These calculated values have been blurred a little, so none is exact

## zinc-blende GaP in F-43m, Zn on Ga's site next to a vacancy of Ga
approximate HSE results
remark: Zn_Ga–v_Ga can rearrange into a lower defect; v_Ga can rearrange into a lower defect
pairing energy (Zn_Ga[−1] + V_Ga[−3] -> (Zn_Ga–V_Ga)[−4], isolated defects minus complex): -0.8 eV

## hexagonal La2O3 in P-3m1, Si on La's site next to a vacancy of La
approximate HSE results
remark: the host may rearrange around Si_La–v_La(+1); Si_La–v_La can rearrange into a lower defect; the host may rearrange around v_La(0)
pairing energy (Si_La[+1] + V_La[0] -> (Si_La–V_La)[+1], isolated defects minus complex): 0.58 eV

## α-quartz SiO2 in P3221, pair made of copper at an interstitial site and a sulfur substitutional on oxygen
approximate HSE results
pairing energy (neutral defects, isolated defects minus complex): 0.35 eV

## α-Al2O3 in R-3c, pair made of an yttrium substitutional on aluminum and a titanium substitutional on aluminum
approximate HSE results
pairing energy (Fermi level in the middle of the gap, isolated defects minus complex): 0.63 eV

## ZrHfO4 in Pc, pair made of a tantalum substitutional on hafnium and an aluminum substitutional on zirconium, long-range-ordered alloy
approximate HSE results
remark: some electrons of Al_Zr–Ta_Hf(-4) may be the host's own; some electrons of Ta_Hf(-3) may be the host's own
pairing energy (Al_Zr[−1] + Ta_Hf[−3] -> (Al_Zr–Ta_Hf)[−4], isolated defects minus complex): -0.45 eV

## ZnGaInO4 in P2/m, pair made of a tin substitutional on gallium and a gallium-on-zinc antisite defect, long-range-ordered alloy
approximate HSE results
pairing energy (Fermi level at the valence band maximum, isolated defects minus complex): -0.14 eV

## diamond-cubic Ge in Fd-3m, B on Ge's site next to Sb on Ge's site
approximate HSE results
pairing energy (Fermi level in the middle of the gap, isolated defects minus complex): 0.68 eV

## 4H-SiC, pair made of a scandium substitutional on silicon and a fluorine substitutional on carbon
approximate HSE results
pairing energy (neutral defects, isolated defects minus complex): 4.28 eV

## monoclinic HfO2 in P21/c, Sn on Hf's site next to interstitial Li
approximate HSE results
pairing energy (neutral defects, isolated defects minus complex): 1.33 eV

## HfSiO4 in I41/amd, pair made of an yttrium substitutional on hafnium and a nitrogen substitutional on oxygen
approximate HSE results
pairing energy (N_O[−1] + Y_Hf[−1] -> (N_O–Y_Hf)[−2], isolated defects minus complex): -0.73 eV

## c-In2O3, pair made of fluorine at an interstitial site and a zirconium substitutional on indium
approximate HSE results
remark: F_i can rearrange into a lower defect
pairing energy (neutral defects, isolated defects minus complex): 2.24 eV

## zinc-blende InP, pair made of an oxygen substitutional on phosphorus and a cadmium substitutional on indium
approximate HSE results
pairing energy (neutral defects, isolated defects minus complex): 1.62 eV

## monoclinic ZrO2, pair made of interstitial oxygen and hydrogen at an interstitial site
approximate HSE results
pairing energy (H_i[+1] + O_i[−2] -> (H_i–O_i)[−1], isolated defects minus complex): 1.17 eV

## zinc-blende SiGe in F-43m, C on Si's site next to a vacancy of Ge, an ordered alloy
approximate HSE results
remark: C_Si–v_Ge(-2) can rearrange into a lower defect; C_Si(0) can rearrange into a lower defect; v_Ge(-2) can rearrange into a lower defect
pairing energy (C_Si[0] + V_Ge[−2] -> (C_Si–V_Ge)[−2], isolated defects minus complex): 0.55 eV

## rutile SnO2, pair made of a nitrogen substitutional on oxygen and a gallium substitutional on tin
approximate HSE results
remark: Ga_Sn–N_O(+3) has rearranged away from the named sites; N_O(+4) may not be converged; the host may rearrange around N_O(+4)
pairing energy (Ga_Sn[−1] + N_O[+4] -> (Ga_Sn–N_O)[+3], isolated defects minus complex): 4.26 eV

## wurtzite GaN, pair made of a tin substitutional on gallium and a germanium substitutional on gallium
approximate HSE results
pairing energy (neutral defects, isolated defects minus complex): 0.21 eV

## zinc-blende GaAs in F-43m, pair made of a sulfur substitutional on arsenic and an arsenic-on-gallium antisite defect
approximate HSE results
pairing energy (Fermi level at the valence band maximum, isolated defects minus complex): -0.05 eV

## MgO in Fm-3m, vacancy of O next to interstitial H
approximate HSE results
remark: the atom fills the vacancy
pairing energy (V_O[0] + H_i[+1] -> (V_O–H_i)[+1], isolated defects minus complex): 4.15 eV

## cubic Y2O3 in Ia-3, pair made of a fluorine substitutional on oxygen and an aluminum substitutional on yttrium
approximate HSE results
pairing energy (Al_Y[0] + F_O[−1] -> (Al_Y–F_O)[−1], isolated defects minus complex): 0.76 eV

## zinc-blende CdTe, pair made of a vacancy on the cadmium sublattice and a bromine substitutional on tellurium
approximate HSE results
pairing energy (Fermi level at the conduction band minimum, isolated defects minus complex): 0.72 eV

## h-BN in P63/mmc, C on B's site next to Si on B's site
approximate HSE results
pairing energy (C_B[+1] + Si_B[+1] -> (C_B–Si_B)[+2], isolated defects minus complex): -0.9 eV

## 2H-MoS2 in P63/mmc, Ti on Mo's site next to a vacancy of Mo
approximate HSE results
remark: Ti_Mo–v_Mo(-3) may not be converged; v_Mo(-3) may not be converged
pairing energy (Fermi level at the conduction band minimum, isolated defects minus complex): -0.32 eV

## ZnTe in F-43m, Al on Zn's site next to a vacancy of Te
approximate HSE results
remark: the host may rearrange around Al_Zn–v_Te(-1); Al_Zn–v_Te can rearrange into a lower defect; v_Te can rearrange into a lower defect
pairing energy (Al_Zn[+1] + V_Te[0] + 2 e⁻ -> (Al_Zn–V_Te)[−1], isolated defects minus complex): 1.86 eV

## Cu2O in Pn-3m, Zn on Cu's site next to interstitial H
approximate HSE results
remark: the host may rearrange around H_i(-1)
pairing energy (Fermi level at the conduction band minimum, isolated defects minus complex): 0.58 eV

## diamond cubic Si in Fd-3m, Te on Si's site next to interstitial Si
approximate HSE results
remark: the host may rearrange around Te_Si–Si_i(0)
pairing energy (neutral defects, isolated defects minus complex): 2.39 eV

## rutile GeO2 in P42/mnm, Si on Ge's site next to a vacancy of Ge
approximate HSE results
remark: the host may rearrange around Si_Ge–v_Ge(0); Si_Ge–v_Ge can rearrange into a lower defect; v_Ge(0) can rearrange into a lower defect; the host may rearrange around v_Ge(0); v_Ge can rearrange into a lower defect
pairing energy (Si_Ge[0] + V_Ge[0] -> (Si_Ge–V_Ge)[0], isolated defects minus complex): 0.18 eV

## wurtzite ZnO in P63mc, pair made of hydrogen at an interstitial site and a fluorine substitutional on oxygen
approximate HSE results
pairing energy (F_O[+1] + H_i[+1] + 2 e⁻ -> (F_O–H_i)[0], isolated defects minus complex): -0.33 eV

## wurtzite AlN in P63mc, pair made of a scandium substitutional on aluminum and a magnesium substitutional on aluminum
approximate HSE results
pairing energy (Mg_Al[0] + Sc_Al[0] -> (Mg_Al–Sc_Al)[0], isolated defects minus complex): -0.21 eV

## alpha-SnO in P4/nmm, F on O's site next to Y on Sn's site
approximate HSE results
remark: F_O–Y_Sn(0) has rearranged away from the named sites
pairing energy (neutral defects, isolated defects minus complex): 0.26 eV

## zircon (ZrSiO4), pair made of an yttrium substitutional on zirconium and an aluminum substitutional on silicon
approximate HSE results
remark: the host may rearrange around Al_Si–Y_Zr(+1)
pairing energy (Al_Si[+1] + Y_Zr[0] -> (Al_Si–Y_Zr)[+1], isolated defects minus complex): 0.21 eV